Neural-network predictions for real and hypothetical materials (not simulated directly):

Calculations on NbSbO4 in Pnna, No. 52 with ML-r2SCAN meta-GGA yield a hole mass (along c) of 3.7 m_e.
With ML-r²SCAN+rVV10, we obtain for GaP3N6 in P1, No. 1 a hole mass (along c) of 2.00 m_e.
With ML-r2SCAN meta-GGA, we obtain for WAlLaO6 in P312, No. 149 a hole mass (along c) of 1.54 m_e.
Calculations on Ca(OH)2 in P-3m1 with ML-r²SCAN+rVV10 yield a hole mass (along c) of 2.83 m_e.
With ML-r²SCAN+rVV10, we obtain for AuLa3SiSe7 in P6_3, No. 173 a hole mass (along c) of 2.38 m_e.
With ML-r²SCAN+rVV10, we obtain for Hg2LiNa3Br8 in I-4, No. 82 a hole mass (along c) of 3.3 m_e.
With ML-r2SCAN meta-GGA, we obtain for Na2ZnH4 in Pnma a hole mass (along c) of 2.25 m_e.
Calculations on KCrCo2Cl8 in R-3 with ML-r²SCAN+U+rVV10 yield a hole mass (along c) of 14.8 m_e.
Calculations on tricalcium disilicate (Ca3Si2O7) in I4_1/a, No. 88 with ML-r2SCAN meta-GGA yield a hole mass (along c) of 9.9 m_e.
Calculations on Sc2CaRb3F11 in I4mm, No. 107 with ML-r2SCAN meta-GGA yield a hole mass (along c) of 14.0 m_e.
Calculations on C12H25Cl3LiN4 in R3 with ML-r²SCAN+rVV10 yield a hole mass (along c) of 14.2 m_e.
With ML-r²SCAN+rVV10, we obtain for ScAgRaSe3 in Pnma, No. 62 a hole mass (along c) of 1.25 m_e.
Calculations on K2NaSiF7 in P4/mbm, No. 127 with ML-r2SCAN meta-GGA yield a hole mass (along c) of 8.4 m_e.
Calculations on Rb2LaYS4 in P-3m1 with ML-r²SCAN+rVV10 yield a hole mass (along c) of 5.9 m_e.
With ML-r2SCAN meta-GGA, we obtain for SrPtSO6 in Cc a hole mass (along c) of 6.6 m_e.
Calculations on YFr3F6 in I4/m, No. 87 with ML-r2SCAN meta-GGA yield a hole mass (along c) of 7.4 m_e.